# Values estimated by a neural network (not first-principles results)

Crystal, Space group, Method, Elastic modulus c33 [GPa]
SnPdSi (tin palladium silicide), #38, ML-r²SCAN, 144
MgCrO₄ (magnesium chromium oxide), #60, ML-r²SCAN, 169
ordered Ca₀.₂₅Sr₀.₇₅O, #47, ML-r²SCAN, 182
La8 S5 Sb3, #162, ML-r2SCAN+rVV10, 106
B1 In1 O6 Se1, #163, ML-r²SCAN, 250
Hf₃InN (hafnium indium nitride), #8, ML-r²SCAN, 252
YPd, Pnma, ML-r²SCAN, 129
H1 Pt3 Sc2, #123, ML-r²SCAN, 240
Mg2GaAl9, P4/mmm, ML-r²SCAN, 123
Ca2 O8 Sr1 Ta2, #166, ML-r²SCAN, 164
Al3 N1 O3 Zr8, #187, ML-r²SCAN, 248
Rb3NaAg2Sb2, Pm, ML-r2SCAN+rVV10, 30